However they are worded, all statements below give machine-learned estimates of the named method's results, not calculations or measurements. Some random noise has been added.

With the ML-HSE06 functional, the pairwise binding energy for substitutional P on the S site and the Hf interstitial on neighbouring sites in bulk 2H-WS2 (remark: all defects neutral) works out to about 1.9 eV.
The ML-r2SCAN energy of segregation (dopant at the optimal interface site minus dopant in the semiconductor) for the B_Si substitutional defect at the boundary between Si(001) and a film of RuZn3 (remark: an idealized interface) is about -0.77 eV.
Property: interface segregation energy; system: the Sb_Si substitutional defect where YGe (CrB type) meets Si(111) (remark: an idealized interface); ML-r2SCAN value: -0.8 eV.
Turning to an interface between Li and Ge(111) containing an extra Li atom between lattice sites (remark: an idealized interface), the ML-r2SCAN segregation energy amounts to -0.1 eV.
System: a film of K(110) on molybdenum disilicide-type WSi2(001) with 12.2 O atoms per square nanometre at the interface (remark: not checked against measurements); functional: ML-r2SCAN; interfacial work of separation: 1.5 J/m2.
For the stepwise interstitial binding energy for interstitial F attached to a complex of one vacancy and one Si on adjoining lattice sites in Ge (Fd-3m) (remark: all defects neutral), the ML-HSE06 value is 2.5 eV.
The table lists the ML-r2SCAN segregation energy (energy change on moving the dopant from inside the semiconductor to its most stable interface site) for the HfGe/Si(001) heterointerface hosting a substitutional Se atom (remark: an idealized interface) as -2.14 eV.
For a system consisting of the nearest-neighbour configuration of an extra Sc atom between lattice sites and a single vanadium atom replacing Si in SiGe, the ML-HSE06 neutral-pair binding energy (positive when the pair is more stable than its separate neutral parts) is 1.5 eV.
In the case of Pd at an interstitial site sitting between the ScNi (relaxed from COD 1523178) film and the Si(001) surface (remark: an idealized interface), the dopant segregation energy (positive if the dopant prefers the semiconductor interior to every interface site) from ML-r2SCAN is -1.38 eV.
ML-r2SCAN | an interface between Nb5Si3 and Ge(111) containing the Zn_i defect (remark: an idealized interface) | interface segregation energy (lowest-energy interface site minus semiconductor bulk site) | about -2.2 eV
